{"formula": "triclinic calcium magnesium titanium hydride CaMgTiH8", "sg": "P-1, #2", "xc": "ML-r2SCAN", "estimated least direct gap [eV]": 2.23}
{"formula": "trigonal strontium niobium fluoride Sr3Nb6F20", "sg": "P-3m1, #164", "xc": "ML-r2SCAN", "estimated least direct gap [eV]": 1.40}
{"formula": "monoclinic chromium indium cobalt bromide CrIn3Co2Br18", "sg": "C2, #5", "xc": "ML-r2SCAN+U+rVV10", "estimated least direct gap [eV]": 1.31}
{"formula": "InH2Mn3O10", "sg": "P-1", "xc": "ML-HSE06", "estimated least direct gap [eV]": 2.85}
{"formula": "orthorhombic Si3H10Cl5Hg2Li", "sg": "P212121, #19", "xc": "ML-r2SCAN+rVV10", "estimated least direct gap [eV]": 3.70}
{"formula": "RbNiO2", "sg": "I-42d", "xc": "ML-r2SCAN+U", "estimated least direct gap [eV]": 1.80}
{"formula": "orthorhombic strontium cadmium oxide Sr2CdO3", "sg": "Pnma, #62", "xc": "ML-HSE06", "estimated least direct gap [eV]": 3.29}
{"formula": "orthorhombic LaAsS", "sg": "Pnma, #62", "xc": "ML-r2SCAN", "estimated least direct gap [eV]": 0.38}
{"formula": "triclinic C13H9BrO", "sg": "P-1, #2", "xc": "ML-r2SCAN+rVV10", "estimated least direct gap [eV]": 2.70}
{"formula": "rhombohedral CsLi2Ce4AgO8", "sg": "R-3, #148", "xc": "ML-r2SCAN+rVV10", "estimated least direct gap [eV]": 0.37}
{"formula": "hexagonal MoO2F", "sg": "P63/m, #176", "xc": "ML-HSE06", "estimated least direct gap [eV]": 1.92}
{"formula": "orthorhombic zirconium tin oxide Zr2SnO5", "sg": "Pnma, #62", "xc": "ML-r2SCAN+rVV10", "estimated least direct gap [eV]": 2.08}
{"formula": "monoclinic NaCrY2O4(OH)2", "sg": "C2/c, #15", "xc": "ML-r2SCAN+U", "estimated least direct gap [eV]": 3.11}
{"formula": "triclinic Ho2AlGa2SeBr19", "sg": "P1, #1", "xc": "ML-r2SCAN+rVV10", "remark": "4f levels left out", "estimated least direct gap [eV]": 2.20}
{"formula": "Cs2SnSb2O6", "sg": "P-3m1", "xc": "ML-r2SCAN", "estimated least direct gap [eV]": 3.37}
{"formula": "triclinic magnesium tantalum oxide Mg3TaO8", "sg": "P1, #1", "xc": "ML-r2SCAN+U", "estimated least direct gap [eV]": 1.89}
{"formula": "monoclinic Rb4PBr3", "sg": "P21, #4", "xc": "ML-HSE06", "estimated least direct gap [eV]": 1.87}
{"formula": "orthorhombic RbSbSiO5", "sg": "Pna21, #33", "xc": "ML-r2SCAN", "estimated least direct gap [eV]": 3.75}
{"formula": "triclinic yttrium lanthanum oxide YLa2O4", "sg": "P-1, #2", "xc": "ML-HSE06", "estimated least direct gap [eV]": 1.16}
{"formula": "tetragonal Cs2CuBrCl3", "sg": "I4mm, #107", "xc": "ML-HSE06", "estimated least direct gap [eV]": 2.29}
{"formula": "hexagonal cesium copper oxide Cs4Cu6O5", "sg": "P-62c, #190", "xc": "ML-r2SCAN+U", "estimated least direct gap [eV]": 1.87}
{"formula": "tetragonal Ba2ScSiHO5", "sg": "P4/mmm, #123", "xc": "ML-HSEsol", "estimated least direct gap [eV]": 4.96}
{"formula": "RbPd2As3", "sg": "R-3m", "xc": "ML-HSE06", "estimated least direct gap [eV]": 0.92}
{"formula": "rhombohedral BaGeSe2", "sg": "R-3m, #166", "xc": "ML-r2SCAN+rVV10", "estimated least direct gap [eV]": 1.59}
{"formula": "triclinic Si16H18Se6", "sg": "P-1, #2", "xc": "ML-HSE06", "estimated least direct gap [eV]": 2.84}
{"formula": "monoclinic K8V7CuP8O40", "sg": "Pm, #6", "xc": "ML-HSE06", "estimated least direct gap [eV]": 2.04}
{"formula": "monoclinic rubidium neptunium vanadium oxide RbNpV2O8", "sg": "C2/m, #12", "xc": "ML-r2SCAN+U", "estimated least direct gap [eV]": 1.39}
{"formula": "tetragonal potassium aluminum hydride K2AlH5", "sg": "P4/mmm, #123", "xc": "ML-r2SCAN", "estimated least direct gap [eV]": 3.07}
{"formula": "KTiIO6", "sg": "P312", "xc": "ML-HSE06", "estimated least direct gap [eV]": 3.85}
{"formula": "monoclinic barium magnesium tin sulfide Ba2MgSnS4", "sg": "P2/m, #10", "xc": "ML-HSE06", "estimated least direct gap [eV]": 1.97}
{"formula": "orthorhombic beryllium bismuth selenide Be2Bi2Se5", "sg": "Cmc21, #36", "xc": "ML-r2SCAN", "estimated least direct gap [eV]": 1.56}
{"formula": "rhombohedral Zn2PaCO6", "sg": "R3, #146", "xc": "ML-HSE06", "estimated least direct gap [eV]": 3.04}